Rough figures, taken from calculations and perturbed at random

Within approximate HSE, the Hf_{Al}–Zn_{Al} complex in 2H-aluminum nitride is found to have an acceptor ionization energy (−/0) of 5.31 eV.

The Al_{Zr}–Ta_{Hf} complex in monoclinic HZO (space group Pc) (an ordered alloy) was studied in approximate HSE (remark: some electrons of Al_Zr–Ta_Hf(-3) may be the host's own; some electrons of Al_Zr–Ta_Hf(-4) may be the host's own), where its transition level (4−/3−) above E_v equals 5.05 eV.

The C_{O}–Zr_{Hf} complex in m-hafnia was studied in approximate HSE, where its transition level (+/3+) above E_v equals 2.4 eV.

Al on Si's site next to a vacancy of Si in diamond cubic Si (space group Fd-3m) was studied in approximate HSE, where its donor level (0/+) above E_v equals 0.13 eV.

Within approximate HSE, the Cl_{O}–N_{O} complex in sapphire (aluminum oxide) (remark: the host may rearrange around Cl_O–N_O(-2); at or just beyond a band edge in HSE06) is found to have a transition level (2−/0) above E_v of 8.26 eV.

The Al_{C}–Sn_{C} complex in cubic carbon (space group Fd-3m) was studied in approximate HSE, where its donor level (0/+) above E_v equals 3.95 eV.

Within approximate HSE, C on O's site next to C on O's site in alpha-quartz SiO2 (space group P3221) (remark: the host may rearrange around C_O–C_O(+2)) is found to have a transition level (0/2+) above E_v of 1.8 eV.

Within approximate HSE, the Ge_{Si}–O_{C} complex in 4H-silicon carbide (space group P6_3mc) is found to have a double donor level (+/2+) above E_v of 2.16 eV.